compound  method  interface dipole Δ [eV]
tetragonal CdSnAs2(101)/monoclinic Y2SiO5(10-1) interface  ML-r²SCAN+rVV10  0.34
P213 ZrOS(110) on P-3m1 Ho2O2S(0001)  ML-r²SCAN+rVV10  1.09
Pbam Ca2SnO4(010) on Pn-3m Cu2O(110)  ML-r²SCAN+rVV10  -0.69
CrSi2-type NbGe2(10-11)/cubic GaP(111)B interface  ML-r²SCAN+rVV10  -0.65
Pm-3m TiRe(110) on P-4m2 CdZnTe2(100) [zincblende (110)]  ML-r²SCAN+rVV10  0.75
P-62m Pt2Ge(11-21) on F-43m CdS(110)  ML-r²SCAN+rVV10  0.17
P63/mmc WS2(0001) on Pnma Ca2Ge(100)  ML-r²SCAN+rVV10  1.75
orthorhombic RuAs2(010)/rhombohedral SrZrN2(10-14) interface  ML-r²SCAN+rVV10  2.33
rhombohedral NaYS2(0001)/tetragonal Ca4Sb2O(001) interface  ML-r²SCAN+rVV10  -2.02
rhombohedral Bi2Te3(0001)/trigonal SnSe2(0001) interface  ML-r²SCAN+rVV10  -0.25
cubic Si(100)/cubic Si(111) interface  ML-r²SCAN+rVV10  0.05
layered LiNbO2(0001)/tetragonal CdAs2(110) interface  ML-r²SCAN+rVV10  -2.57
I4/mmm Ca4Bi2O(001) on P63/mmc Mg3BN3(10-10)  ML-r²SCAN+rVV10  0.96
Fm-3m HfC(100) on R-3m CuRhO2(10-14)  ML-r²SCAN+rVV10  -0.81
α-CaF2(111)/rhombohedral Ga2O3(01-12) interface, lattice match 2  ML-r²SCAN+rVV10  -0.75
cubic Nb3Sn(110)/B1 LiF(100) interface  ML-r²SCAN+rVV10  1.62
hexagonal Zn(10-10)/α-CaF2(111) interface  ML-r²SCAN+rVV10  0.80
face-centered cubic Au(111)/α-GaGeTe(0001) interface  ML-r²SCAN+rVV10  1.03
Cmcm NbB(010) on I4/mmm Rb2CaH4(001)  ML-r²SCAN+rVV10  3.52
P63/mmc PtSn(10-10) on R-3m Sb2Te3(0001)  ML-r²SCAN+rVV10  0.08
I4/mcm Mo2B(101) on Fm-3m PbF2(110)  ML-r²SCAN+rVV10  0.57
Pm-3m SrHg(100) on P63/mmc BN(0001)  ML-r²SCAN+rVV10  0.90
bixbyite Dy2O3(110)/monoclinic Sc2Si2O7(110) interface  ML-r²SCAN+rVV10  -1.78
Pm-3m Na3OCl(100) on Fd-3m Si(100)  ML-r²SCAN+rVV10  -2.58
monoclinic Ta6S(001)/monoclinic Ba2TiO4(10-1) interface  ML-r²SCAN+rVV10  2.12
rhombohedral Ba3As2O8(0001)/trigonal Mg4Ta2O9(0001) interface  ML-r²SCAN+rVV10  -1.11
orthorhombic Al4CO4(010)/cubic BaSnO3(110) interface, lattice match 3  ML-r²SCAN+rVV10  1.05
orthorhombic V3B4(110)/hexagonal MoS2(0001) interface, lattice match 2  ML-r²SCAN+rVV10  -0.07
M-LiTa3O8(110)/tetragonal BaCu2O2(001) interface  ML-r²SCAN+rVV10  2.16
orthorhombic SrV2O6(100)/BaTa4O11(11-20) (P6_322) interface  ML-r²SCAN+rVV10  -0.19
Pnma FeB(110) on P-3m1 BaMg2Bi2(10-11)  ML-r²SCAN+rVV10  1.60
I-42d CuPN2(110) on P21/c LaTaO4(100)  ML-r²SCAN+rVV10  1.80